Rough figures, taken from calculations and perturbed at random.

Question: For Mg-doped Ag at 750 K, what is the minimum segregation energy in approximate r2SCAN? Answer: about 0.29 eV.
The approximate r2SCAN value of the minimum segregation energy for Na-doped W at 850 K is about -1.4 eV.
What does approximate r2SCAN give for the minimum segregation energy of Sb in Ir at 750 K? -1.24 eV.
Note that the approximate r2SCAN minimum segregation energy for K-doped W at 700 K is -3.73 eV.
Method: approximate r2SCAN; property: minimum segregation energy; structure: Si-doped Ta at 650 K; value: about -1.3 eV.
Evaluating the minimum segregation energy for P-doped Au at 450 K with approximate r2SCAN gives about -0.8 eV.
In approximate r2SCAN, the minimum segregation energy associated with Zr-doped Pd at 850 K is about -0.4 eV.
In the approximate r2SCAN description of Br in Ni at 500 K, the minimum segregation energy is -1.21 eV.
The approximate r2SCAN functional places the minimum segregation energy for Sr-doped Cu at 700 K at about -2.4 eV.
